Properties predicted by machine learning (not calculations).

Compound	Method	Remark	Young's modulus of elasticity [GPa]
amorphous scandium bismuth oxide (Sc0.65Bi0.35O1.5)	ML-r²SCAN+rVV10	a learned potential made the glass	91